| Crystal | Space group | Case | Method | Result |
|---|---|---|---|---|
| Y8RhIn3 intermetallic | P6_3mc | - | ML-r2SCAN | absorption of a small sphere in water (400 to 700 nm) 18.2 μm²/μm³ |
| Li2 O6 Sb1 Ta1 | R3 | - | ML-HSE06 | electronic polarisability 12.2 Å³ per formula unit |
| cesium thallium vanadium bromide (Cs2TlVBr6) | Fm-3m | - | ML-r2SCAN+U+rVV10 shifted to the HSE06 gap | Abbe number 13.9 |
| KAu3Ge | P4/nmm | - | ML-r2SCAN | elastic constant (C12) 43 GPa |
| KCdNi3F13 | P1 | - | ML-r2SCAN shifted to the HSE06 gap | refractive index at long wavelengths 1.75 |
| strontium lanthanum chromium oxide (Sr2La2Cr8O21) | P1 | - | ML-r2SCAN+U | vibrational free energy (600 K) -38 meV/atom |
| Co1 Ga1 In2 O6 | R-3 | - | ML-r2SCAN+U | vibrational free energy (50 K) 68.5 meV/atom |
| GdPdZn intermetallic | P-62m | - | ML-r2SCAN | magnon bandwidth 3.4 meV |
| C12H12NiS | C2 | - | ML-r2SCAN+rVV10 shifted to the HSE06 gap | onset of direct absorption at 1 per μm 3.08 eV |
| Rh3Ti2Ag2 intermetallic | I4/mmm | - | ML-r2SCAN | states at Fermi level 0.481 per eV per atom |
| K3In(AsO4)2 | C2/m | - | ML-r2SCAN | cohesive energy with spin-orbit coupling 4.20 eV/atom |
| ScBi2 intermetallic | C2/m | - | ML-r2SCAN+rVV10 | interband ε2 (3 eV) 18.5 |
| ThMg2Ni9 intermetallic | Pmn2_1 | - | ML-r2SCAN | reflectance (650 nm) 63.6 % |
| holmium selenide (Ho2Se3) | Pnma | T/K = 300 | ML-r2SCAN | median lifetime (heat carriers) 8.3 ps |
| La5Ag4Fe | P4/mmm | - | ML-r2SCAN | mean sound speed 1.65 km/s |
| Br15 O9 Sc1 Sr15 | I-4 | - | ML-r2SCAN+rVV10 | distance to the next valence band 0.003 eV |